Approximate values from a learned model for real and hypothetical materials:

RhAu2 (Immm, no. 71), Au vacancy (Va_{Au}) diffusion, path: the easiest by ML-r2SCAN on a learned potential's paths → diffusion energy barrier 0.67 eV
Nb2Ru5YPt2 (P4/mbm), Pt migration by the vacancy mechanism, path: the easiest by ML-r2SCAN on a learned potential's paths → diffusion energy barrier 2.35 eV
Ba3SrP2O9 (P6_3/mmc, no. 194), diffusion of interstitial Ba, ion charge: 2, path: the easiest by ML-r2SCAN on a learned potential's paths → diffusion energy barrier 0.73 eV
Ca2Ti7O16 (P-1, no. 2), Ca vacancy (Va_{Ca}) diffusion, ion charge: 2, path: the easiest by ML-r2SCAN on a learned potential's paths → diffusion energy barrier 1.42 eV